{"compound": "amorphous BiWPN (atomic ratio Bi:W:P:N = 69:4:17:10)", "method": "ML-r²SCAN", "remark": "a learned potential made the glass", "formation energy per atom [eV per atom]": 0.1}
{"compound": "amorphous B27C43H30 at 2.085 g/cm³", "method": "ML-r²SCAN+rVV10", "remark": "a learned potential made the glass", "formation energy per atom [eV per atom]": 0.2}